Estimates from a network trained on simulations for known or invented materials (not calculations)

crystal	space group	case	functional	remark	result
BiCo5Mn3Ba7O23	P31c, no. 159	-	ML-r2SCAN+U	-	maximum magnetic moment on an individual atom 2.84 μ_B
C7H11POSe	P-1, no. 2	-	ML-r2SCAN+rVV10 shifted to the HSE06 gap	-	linear absorption coefficient (direct transitions, 589 nm) 0.0 per μm
FeNaF6	C2/m, no. 12	-	ML-r2SCAN+U+rVV10 shifted to the HSE06 gap	-	index of refraction at 589 nm 1.73
Ni(111) on a Nb2C(01−11) substrate	-	-	ML-r2SCAN+rVV10	this method failed a lab check	metal–substrate work of adhesion Wa (not exceeding 2σ_metal) 4.09 J/m²
TlYNa2P2H2O6	C2/c, no. 15	-	ML-r2SCAN+rVV10	-	F_vib(298 K) 60 meV atom⁻¹
MnRbPO4	P21, no. 4	-	ML-DFT (r2SCAN)	-	estimated volume deformation potential of the minimum direct band gap -1.28 eV
AlScMgPo4	Pmn21, no. 31	calculated at 300 K	ML-r2SCAN+rVV10	-	c-axis lattice thermal conductivity 1.68 W/m·K
CuFe14Cr	Cmmm, no. 65	-	ML-DFT (r2SCAN)	-	spin polarization of the current 50 %
Fr3SeBr5	P4/mbm, no. 127	-	ML-r2SCAN+rVV10 shifted to the HSE06 gap	-	Abbe number Vd 12.2
MnLaS4	I41/amd, no. 141	calculated at 300 K	ML-r2SCAN+U	-	polycrystalline lattice thermal conductivity (100 nm grain size) 2.24 W/m·K
V6Se2O	C2/m	-	ML-DFT (r2SCAN)	-	Pugh ratio (K/G) 1.61
Hf2PtLa8	C2/m, no. 12	-	ML-DFT (r2SCAN)	-	fraction of incident sunlight absorbed by an opaque specimen 32.9 %